Estimates for ideal, clean interfaces

* Fm-3m CaO(100) on Fm-3m Rb2O(100): ML-predicted r2SCAN+rVV10 ideal work of separation (W_sep) 0.25 J/m^2
* V(110)/MgO(110) interface: ML-predicted r2SCAN+rVV10 (remark: this method failed a lab check: a work of adhesion's change between two substrates) separation work 2.86 J/m^2
* NiAl(110)/LiF(110) interface: ML-predicted r2SCAN+rVV10 (remark: this method failed a lab check: a work of adhesion's change between two substrates) separation work 0.66 J/m^2
* TaAs(103)/Rh(111): ML-predicted r2SCAN+rVV10 ideal work of separation (W_sep) 3.64 J/m^2
* MnPd(110)/Ta(111): ML-predicted r2SCAN+rVV10 ideal work of separation (W_sep) 3.92 J/m^2
* Pd3B(001)/BiFeO3(11-20): ML-predicted r2SCAN+rVV10 (remark: this method failed a lab check: work of separation) ideal work of separation (W_sep) 2.04 J/m^2
* Nd(0001)/CeO2(111): ML-predicted r2SCAN+rVV10 (remark: this method failed a lab check: work of separation) ideal work of separation (W_sep) 2.58 J/m^2
* Pnma TiB(001) on Fm-3m AcH2(110): ML-predicted r2SCAN+rVV10 ideal work of separation (W_sep) 1.72 J/m^2
* Li(110)/Mo-terminated Mo3Si(110) interface: ML-predicted r2SCAN+rVV10 (remark: this method has passed no lab check, and failed one on pairs that react) separation work 2.39 J/m^2
* LuNbO4(010)/In2Si2O7(010): ML-predicted r2SCAN+rVV10 ideal work of separation (W_sep) 0.82 J/m^2
* Dy2O3(110)/cubic CdSe(110): ML-predicted r2SCAN+rVV10 ideal work of separation (W_sep) 0.67 J/m^2
* YSe(100)/TiGe2(111): ML-predicted r2SCAN+rVV10 ideal work of separation (W_sep) 1.39 J/m^2
* Be(0001)/baddeleyite-structured ZrO2(111) interface: ML-predicted r2SCAN+rVV10 (remark: this method failed a lab check: a work of adhesion's change between two substrates) separation work 1.19 J/m^2
* NdSe(100)/Cu(110): ML-predicted r2SCAN+rVV10 ideal work of separation (W_sep) 1.74 J/m^2
* Mo(110)/YAlO3(001) interface: ML-predicted r2SCAN+rVV10 (remark: this method failed a lab check: a work of adhesion's change between two substrates) separation work 1.99 J/m^2
* Fe3Al2Si4(021)/IrO2(110): ML-predicted r2SCAN+rVV10 ideal work of separation (W_sep) 3.51 J/m^2
* Ti(0001)/HfIr3(100): ML-predicted r2SCAN+rVV10 ideal work of separation (W_sep) 6.87 J/m^2
* Pm-3m MgAu(100) on P63/mmc Nb2AlC(0001): ML-predicted r2SCAN+rVV10 ideal work of separation (W_sep) 3.41 J/m^2
* MgAg(110)/YCuS2(100): ML-predicted r2SCAN+rVV10 (remark: this method failed a lab check: work of separation) ideal work of separation (W_sep) 0.82 J/m^2
* Fm-3m VH2(111) on R-3c InF3(01-12): ML-predicted r2SCAN+rVV10 (remark: this method failed a lab check: work of separation) ideal work of separation (W_sep) 1.44 J/m^2
* KDyS2(10-14)/tetragonal BaTiO3(210): ML-predicted r2SCAN+rVV10 ideal work of separation (W_sep) 1.38 J/m^2
* R-3c TeO3(10-11) on Fm-3m SrTe(100): ML-predicted r2SCAN+rVV10 ideal work of separation (W_sep) 1.64 J/m^2
* P4/mmm TaRu(101) on Fm-3m Co2MnGa(100): ML-predicted r2SCAN+rVV10 ideal work of separation (W_sep) 4.89 J/m^2
* Fd-3m ZnAl2O4(100) on Fm-3m PbS(100): ML-predicted r2SCAN+rVV10 ideal work of separation (W_sep) 1.35 J/m^2